- Pd3Co [C2/m]: ML-revTPSS energy of formation 0.0 eV per atom
- Ba<sub>3</sub>Zr<sub>3</sub>Nb<sub>2</sub>Si<sub>3</sub>O<sub>20</sub> [No. 4]: ML-r2SCAN energy of formation -3.3 eV per atom
- Ti<sub>2</sub>Nb<sub>3</sub>Bi<sub>2</sub> [No. 12]: ML-r2SCAN energy of formation -0.1 eV per atom
- Cs<sub>2</sub>NaTl<sub>3</sub>SnCl<sub>8</sub> [No. 33]: ML-r2SCAN+rVV10 energy of formation -1.6 eV per atom
- Ca<sub>2</sub>Ag<sub>5</sub>Al<sub>4</sub> [No. 69]: ML-r2SCAN energy of formation -0.2 eV per atom
- Sr3BiP2Se2 [Pnma]: ML-r2SCAN+rVV10 energy of formation -1.5 eV per atom
- Ba<sub>8</sub>CaMg<sub>2</sub> [No. 71]: ML-BEEF-vdW energy of formation 0.0 eV per atom
- Ba4Ga2CuSi3 [Immm]: ML-rev-vdW-DF2 energy of formation -0.4 eV per atom